{"compound": "R3m GeTe(11-20) with a Fm-3m LiF(100) overlayer", "method": "ML-r2SCAN+rVV10 with HSE06 band edges", "valence band offset ΔE_v (positive if lower in GeTe) [eV]": -4.75}
{"compound": "P-4m2 Ga2AsP(001) [zincblende (100)] on R-3m Ba3Nb2O8(0001)", "method": "ML-r2SCAN+rVV10 with HSE06 band edges", "valence band offset ΔE_v (positive if lower in Ba3Nb2O8) [eV]": 3.90}
{"compound": "P4/nmm PrOBr(001) with a P63/mmc CuAlO2(10-10) overlayer", "method": "ML-r2SCAN+rVV10 with HSE06 band edges", "remark": "4f levels left out", "valence band offset ΔE_v (positive if lower in PrOBr) [eV]": 1.73}
{"compound": "P3221 SiO2(10-11) with a R-3c NdAlO3(10-14) overlayer, lattice match 2", "method": "ML-r2SCAN+rVV10 with HSE06 band edges", "remark": "4f levels left out", "valence band offset ΔE_v (positive if lower in SiO2) [eV]": 1.43}
{"compound": "Fm-3m SrF2(110) with a P21/c SrBiO3(010) overlayer", "method": "ML-r2SCAN+rVV10 with HSE06 band edges", "valence band offset ΔE_v (positive if lower in SrF2) [eV]": 4.53}
{"compound": "R-3m KHoS2(10-14) on I-43m Li3NbO4(100)", "method": "ML-r2SCAN+rVV10 with HSE06 band edges", "remark": "4f levels left out", "valence band offset ΔE_v (positive if lower in Li3NbO4) [eV]": 2.39}
{"compound": "Ia-3 Gd2O3(110) with a R-3m LaCuO2(01-12) overlayer", "method": "ML-r2SCAN+rVV10 with HSE06 band edges", "remark": "4f levels left out", "valence band offset ΔE_v (positive if lower in Gd2O3) [eV]": 1.12}
{"compound": "Ia-3 Dy2O3(110) with a Pmc21 AlGaN2(100) [wurtzite (11-20)] overlayer", "method": "ML-r2SCAN+rVV10 with HSE06 band edges", "remark": "4f levels left out", "valence band offset ΔE_v (positive if lower in Dy2O3) [eV]": 1.30}